Estimates, from a fitted model

Table. ML-estimated maximum zone-centre phonon frequency [cm-1].
TaS 373
Eu5Y3Se12 200
Cd12Si17(B4O29)2 1264
BaBi₂Te₄ 130
N₀.₂P₀.₈H₁.₉₂ 2878
NdGd₂O₄ 575
ordered K₀.₅Li₁.₅IrO₃ 678
Ge₂CuH₄I₂S₄ 1845
Ba₂CuSO₆ 1126
Cu₀.₉₄Fe₀.₀₆O 583
MnSi₂ 482
Tl₂PdF₄ 480
Sr7Zn2Ge2Cl2O12 788
Gd₃Ge₂IO₈ 833
Ir₀.₇Co₀.₃O₂ 766
Pbca PdSe₁.₈₈Te₀.₁₂ 272
KSnI3 126
Fm3̄m Pb₀.₄Sn₀.₄In₀.₁₉₂Bi₀.₀₀₈Te 45.7
Na4AsHS5 1019
Y6Te0.96W0.04O12 729
Ba₃GeBr₂ 143
Fd-3m Ge0.91Si0.09 399
CaTlO₃ 590
Ca₀.₉₅Ba₀.₀₅Te 186
RbAuB₂ 1268
NaVOF₄ 976
TaTlSi₃O₉ 1187
GaSb0.91Bi0.09 229
KGaTe2 227
P2₁/c Tb₂MnFeO₆ 646
La₂MnPbO₆ 660
La2CoPdO6 617